Output of a DFT surrogate for materials that may not exist (not calculations):

Calculations on Ta(110)/PbF₂(111) (fluorite structure) with ML-r2SCAN+rVV10 yield an interface spacing of 1.74 Å.
With ML-r2SCAN+rVV10, we obtain for RuAl(110)/Si-terminated Mo₃Si(110) (A15 structure) an interface spacing of 1.76 Å.
Calculations on Li(110)/RuO₂(110) (rutile structure) with ML-r2SCAN+rVV10 yield an interface spacing of 0.88 Å.
With ML-r2SCAN+rVV10, we obtain for Y(0001)/Pt₂Si(112) (ThH2 structure) an interface spacing of 2.03 Å.
Calculations on Na(110)/GeO₂(0001) (quartz structure) with ML-r2SCAN+rVV10 yield an interface spacing of 1.99 Å.
With ML-r2SCAN+rVV10, we obtain for Nb(110)/TaN-terminated Ta₂N(1̄21̄1) (ε-Fe2N structure) an interface spacing of 2.24 Å.
With ML-r2SCAN+rVV10, we obtain for Sc(0001)/LiTaO₃(112̄0) (lithium niobate structure) an interface spacing of 1.12 Å.
Calculations on Au(111)/Y₂Si₂O₇(111) (thortveitite structure) with ML-r2SCAN+rVV10 yield an interface spacing of 2.26 Å.
Calculations on Sb(0001)/Sc₂O₃(110) (bixbyite structure) with ML-r2SCAN+rVV10 yield an interface spacing of 2.51 Å.
With ML-r2SCAN+rVV10, we obtain for TiN(001)/SrO-terminated SrTiO₃(001) (cubic perovskite structure) an interface spacing of 2.31 Å.
Calculations on Pt₃Sn(111)/Mo₂N(101) (anti-anatase structure) with ML-r2SCAN+rVV10 yield an interface spacing of 1.89 Å.
With ML-r2SCAN+rVV10, we obtain for Sr(111)/Y-terminated YB₂(112̄1) (aluminium diboride structure) an interface spacing of 2.24 Å.
With ML-r2SCAN+rVV10, we obtain for Rh(001)/C-terminated W₂C(110) (ζ-Fe2N structure) an interface spacing of 1.63 Å.
Calculations on Cu(111)/SrHfO₃(001) (orthorhombic perovskite structure) with ML-r2SCAN+rVV10 yield an interface spacing of 1.82 Å.
Calculations on RuAl(110)/Hf-terminated SrHfO₃(010) (orthorhombic perovskite structure) with ML-r2SCAN+rVV10 yield an interface spacing of 2.01 Å.
Calculations on Pb(111)/ZrO2-terminated BaZrO₃(001) (cubic perovskite structure) with ML-r2SCAN+rVV10 yield an interface spacing of 2.88 Å.
With ML-r2SCAN+rVV10, we obtain for Re(0001)/Y₂Si₂O₇(111) (thortveitite structure) an interface spacing of 1.81 Å.
Calculations on Li(110)/ZrO₂(210) (polar orthorhombic hafnia structure) with ML-r2SCAN+rVV10 yield an interface spacing of 1.21 Å.
With ML-r2SCAN+rVV10, we obtain for TiAl(101)/NiSi₂(110) (fluorite structure) an interface spacing of 2.10 Å.
With ML-r2SCAN+rVV10, we obtain for Ni(001)/Mo₂N(100) (anti-anatase structure) an interface spacing of 1.99 Å.
Calculations on TiN(001) on Al2O3(100) (β-gallia structure) with ML-r2SCAN+rVV10 yield an interface spacing of 2.64 Å.
With ML-r2SCAN+rVV10, we obtain for AgMg(110)/TaN(001) (rock salt structure) an interface spacing of 2.43 Å.
With ML-r2SCAN+rVV10, we obtain for Y(0001)/NiSi₂(110) (fluorite structure) an interface spacing of 2.19 Å.
With ML-r2SCAN+rVV10, we obtain for Ba(110)/ThO₂(111) (fluorite structure) an interface spacing of 2.62 Å.